# Machine-learning estimates for known or invented materials

formula; symmetry; functional; average electron effective mass [m₀]
BiSbOS2; No. 129; ML-r²SCAN+rVV10; 0.160
Rb3AcV2O8; No. 164; ML-r2SCAN meta-GGA; 2.22
Ba2LuScH2O4; No. 139; ML-r2SCAN meta-GGA; 1.03
Ba2AsI; R-3m; ML-r²SCAN+rVV10; 0.44